Surrogate-model predictions

1. MnPt (001) with an Ag (110) overlayer: ML-estimated r²SCAN+rVV10 work of interfacial separation 2.77 J/m²
2. Ca2Si (001) with an In (001) overlayer: ML-estimated r²SCAN+rVV10 (remark: this method failed a lab check: work of separation) work of interfacial separation 1.29 J/m²
3. Pnma SrHfO3(010) on Pbca PdSe2(001): ML-estimated r²SCAN+rVV10 work of interfacial separation 0.76 J/m²
4. Pb3O4 (100) with a ScF3 (110) overlayer: ML-estimated r²SCAN+rVV10 work of interfacial separation 0.8 J/m²